Estimated by a model fitted to DFT

crystal, functional, remark, work of separation [J/m²]
CuZn(110) in contact with SnO(001) (litharge type), ML-estimated r2SCAN+rVV10, this method failed a lab check: a work of adhesion's change between two substrates, 0.81
tetragonal Pd₄S(110)/hexagonal Cr₂AlC(0001) interface, ML-estimated r2SCAN+rVV10, -, 4.8
rock-salt InTe(100)/cubic CdSe(110) interface, ML-estimated r2SCAN+rVV10, this method failed a lab check: work of separation, 0.4
I4/mmm In(101) on Fm-3m Rh2P(111), ML-estimated r2SCAN+rVV10, -, 2.21
I-4 Ni3P(100) on P42/mnm IrO2(110), ML-estimated r2SCAN+rVV10, -, 2.53
hexagonal Ti₂InN(0001)/orthorhombic Nb₃B₄(001) interface, ML-estimated r2SCAN+rVV10, -, 4.13
Cmcm CrB(111) on Pm-3m SrTiO3(110), ML-estimated r2SCAN+rVV10, this method failed a lab check: work of separation, 1.41
P3121 AlPO4(0001) on R-3c AlF3(10-11), ML-estimated r2SCAN+rVV10, -, 1.88
tetragonal Ti₂N(110)/MAX-phase Zr₂InN(0001) interface, ML-estimated r2SCAN+rVV10, -, 3.23
L12 HfIr₃(111)/trigonal MgCl₂(0001) interface, ML-estimated r2SCAN+rVV10, this method failed a lab check: work of separation, 0.39
cubic Co₂MnSi(110)/tetragonal CuGaSe₂(110) interface, ML-estimated r2SCAN+rVV10, this method failed a lab check: work of separation, 1.75
cubic NaCl(110)/tetragonal CuInS₂(110) interface, ML-estimated r2SCAN+rVV10, -, 0.68
face-centered cubic Ag(100)/hexagonal YGa₂(0001) interface, ML-estimated r2SCAN+rVV10, -, 2.2
Fm-3m NaF(100) on I-42d CdGeAs2(110), ML-estimated r2SCAN+rVV10, -, 0.22
orthorhombic CoGe₂(111)/tetragonal Sn(100) interface, ML-estimated r2SCAN+rVV10, -, 1.38
Cmcm SnSe(010) on P63/mmc Na3As(0001), ML-estimated r2SCAN+rVV10, -, 0.53